* silver antimony sulfide (C2/c, No. 15), neutral V_S, S-rich growth conditions: ML-r2SCAN+rVV10 energy of formation 1.49 eV
* Fe1 Na4 O3 (Cc, No. 9), (001) facet: ML-r2SCAN E_vac − E_VBM 1.89 eV